Estimates for ideal, clean interfaces

cerium(111) on a CrB-structured tantalum monoboride (111) substrate; surrogate r2SCAN+rVV10 (remark: this method has passed no lab check, and failed one on pairs that react); interfacial work of separation: 3.6 J m-2
Pm-3n Nb3Ge(100) on Pm-3m NiAl(110); surrogate r2SCAN+rVV10; interfacial work of separation: 3.29 J m-2
NaCl-type potassium hydride (110)/trigonal BaMg2As2(0001) interface; surrogate r2SCAN+rVV10; interfacial work of separation: 0.76 J m-2
L21 Co2MnSn(100)/tetragonal V8N(110) interface; surrogate r2SCAN+rVV10; interfacial work of separation: 4.95 J m-2
tetragonal manganese aluminum (201)/face-centered cubic platinum(100) interface; surrogate r2SCAN+rVV10; interfacial work of separation: 5.11 J m-2
cubic gallium arsenide (110)/cubic magnesium aluminate (100) interface; surrogate r2SCAN+rVV10; interfacial work of separation: 1.87 J m-2
tetragonal Ca4As2O(001)/tetragonal praseodymium oxybromide (001) interface; surrogate r2SCAN+rVV10; interfacial work of separation: 0.29 J m-2
cubic LaCd(111)/hexagonal Ta4AlC3(0001) interface; surrogate r2SCAN+rVV10; interfacial work of separation: 2.79 J m-2
cubic pyrochlore calcium pyrotantalate (110)/orthorhombic yttrium orthoaluminate (100) interface; surrogate r2SCAN+rVV10; interfacial work of separation: 1.3 J m-2
Pnma YAlO3(100) on F-43m BN(110); surrogate r2SCAN+rVV10; interfacial work of separation: 1.98 J m-2
orthorhombic Cu3Sn(100)/4H silicon carbide (10-10) interface; surrogate r2SCAN+rVV10 (remark: this method failed a lab check: work of separation); interfacial work of separation: 2.38 J m-2
F-43m ScAuSn(100) on Pa-3 RuS2(100); surrogate r2SCAN+rVV10; interfacial work of separation: 1.22 J m-2
hexagonal hafnium(0001)/rhombohedral RbYS2(10-14) interface; surrogate r2SCAN+rVV10 (remark: this method failed a lab check: work of separation); interfacial work of separation: 1.12 J m-2
cubic cobalt aluminide (100)/β-Ta2N(10-10) interface; surrogate r2SCAN+rVV10; interfacial work of separation: 5.14 J m-2
cubic aluminum phosphide (110)/trigonal CaMg2As2(0001) interface; surrogate r2SCAN+rVV10; interfacial work of separation: 0.85 J m-2
face-centered cubic lead(111)/cubic niobium nitride (100) interface; surrogate r2SCAN+rVV10; interfacial work of separation: 1.07 J m-2